Estimated by a model fitted to DFT

estimated r2SCAN+rVV10 predicts that a film of HfSi<sub>2</sub> (021) on Zr<sub>5</sub>Si<sub>3</sub> (10-10) has a W<sub>sep</sub> of 3.38 J/m^2.
estimated r2SCAN+rVV10 predicts that a film of ScGe (010) on YSi (010) has a W<sub>sep</sub> of 1.6 J/m^2.
estimated r2SCAN+rVV10 gives a film of FeCo (110) on Sr<sub>2</sub>Ta<sub>2</sub>O<sub>7</sub> (010) (remark: this method failed a lab check: work of separation) a W<sub>sep</sub> of 1.06 J/m^2.
estimated r2SCAN+rVV10 gives a film of WC (10-11) on SnO<sub>2</sub> (100) (remark: this method failed a lab check: work of separation) a W<sub>sep</sub> of 3.36 J/m^2.
estimated r2SCAN+rVV10 gives Cmcm SrSn(010) on P21/c Ba2Bi2O5(10-1) (remark: this method failed a lab check: work of separation) a W<sub>sep</sub> of 0.83 J/m^2.
estimated r2SCAN+rVV10 gives a film of PdCu<sub>3</sub> (111) on BeF<sub>2</sub> (10-10) (remark: this method failed a lab check: work of separation) a W<sub>sep</sub> of 0.55 J/m^2.
estimated r2SCAN+rVV10 gives a film of PtP<sub>2</sub> (100) on Ca<sub>3</sub>WO<sub>6</sub> (001) a W<sub>sep</sub> of 1.9 J/m^2.
estimated r2SCAN+rVV10 gives a film of Mn<sub>2</sub>Au (001) on triclinic HfZrO<sub>4</sub> (001) [baddeleyite (001)] (remark: this method failed a lab check: work of separation) a W<sub>sep</sub> of 1.78 J/m^2.
estimated r2SCAN+rVV10 predicts that a film of FeCo (110) on SrMg<sub>2</sub>Bi<sub>2</sub> (0001) (remark: this method failed a lab check: work of separation) has a W<sub>sep</sub> of 1.82 J/m^2.
estimated r2SCAN+rVV10 predicts that a film of Hf<sub>3</sub>Te<sub>2</sub> (001) on Ca<sub>2</sub>Si (001) (remark: this method failed a lab check: work of separation) has a W<sub>sep</sub> of 0.71 J/m^2.
estimated r2SCAN+rVV10 gives a film of monoclinic MoO<sub>2</sub> (010) on Hf<sub>2</sub>Ge (112) a W<sub>sep</sub> of 3.3 J/m^2.
estimated r2SCAN+rVV10 predicts that a film of AuZn (100) on AlGaN<sub>2</sub> (010) [wurtzite (10-10)] (remark: this method failed a lab check: work of separation) has a W<sub>sep</sub> of 2.36 J/m^2.
estimated r2SCAN+rVV10 predicts that a film of CoSi (110) on AcH<sub>2</sub> (110) has a W<sub>sep</sub> of 1.98 J/m^2.
estimated r2SCAN+rVV10 predicts that a film of YZn (110) on Li (111) has a W<sub>sep</sub> of 1.36 J/m^2.
estimated r2SCAN+rVV10 gives a film of RuAl (110) on Al (110) a W<sub>sep</sub> of 3.71 J/m^2.
estimated r2SCAN+rVV10 predicts that F-43m NiMnSb(100) on P63/mmc Hf(0001) has a W<sub>sep</sub> of 3.78 J/m^2.
estimated r2SCAN+rVV10 gives a film of Pt<sub>2</sub>Si (100) on RuAs<sub>2</sub> (001) (remark: this method failed a lab check: work of separation) a W<sub>sep</sub> of 2.48 J/m^2.
estimated r2SCAN+rVV10 predicts that a film of Te (10-10) on RbLuO<sub>2</sub> (0001) has a W<sub>sep</sub> of 0.44 J/m^2.
estimated r2SCAN+rVV10 predicts that Cmcm HfSi2(021) on Fd-3m SrPd2(110) has a W<sub>sep</sub> of 3.08 J/m^2.
estimated r2SCAN+rVV10 gives a film of YGa<sub>2</sub> (11-20) on Na<sub>2</sub>Se (111) (remark: this method failed a lab check: work of separation) a W<sub>sep</sub> of 0.71 J/m^2.
estimated r2SCAN+rVV10 gives a film of PtSi (101) on CaIn<sub>2</sub>P<sub>2</sub> (10-10) (remark: this method failed a lab check: work of separation) a W<sub>sep</sub> of 1.05 J/m^2.
estimated r2SCAN+rVV10 gives a film of Ru<sub>7</sub>B<sub>3</sub> (0001) on Si (111) (remark: this method failed a lab check: work of separation) a W<sub>sep</sub> of 4.61 J/m^2.
estimated r2SCAN+rVV10 gives a film of Pd (100) on Sr (10-11) a W<sub>sep</sub> of 2.83 J/m^2.
estimated r2SCAN+rVV10 gives a film of Ga (100) on LaGa<sub>2</sub> (0001) a W<sub>sep</sub> of 2.85 J/m^2.
estimated r2SCAN+rVV10 gives a film of TeO<sub>2</sub> (101) on SiO<sub>2</sub> (101) (I-42d) a W<sub>sep</sub> of 2.24 J/m^2.
estimated r2SCAN+rVV10 gives a film of CuAu<sub>3</sub> (110) on In (001) a W<sub>sep</sub> of 2.27 J/m^2.
estimated r2SCAN+rVV10 gives a film of MoB<sub>2</sub> (10-11) on V<sub>3</sub>Sn (100) a W<sub>sep</sub> of 4.47 J/m^2.
estimated r2SCAN+rVV10 gives a film of Hf<sub>2</sub>S (10-12) on Na (110) a W<sub>sep</sub> of 1.15 J/m^2.
estimated r2SCAN+rVV10 gives Al (111)/orthorhombic perovskite-type NaTaO<sub>3</sub> (120) (remark: this method failed a lab check: a work of adhesion's change between two substrates) a W<sub>sep</sub> of 0.91 J/m^2.
estimated r2SCAN+rVV10 predicts that a film of GaAs (111)B on OsP<sub>2</sub> (010) has a W<sub>sep</sub> of 1.52 J/m^2.
estimated r2SCAN+rVV10 predicts that a film of SrPd<sub>5</sub> (0001) on B<sub>13</sub>C<sub>2</sub> (0001) has a W<sub>sep</sub> of 4.19 J/m^2.
estimated r2SCAN+rVV10 gives a film of NiS (11-20) on Ni (110) a W<sub>sep</sub> of 3.03 J/m^2.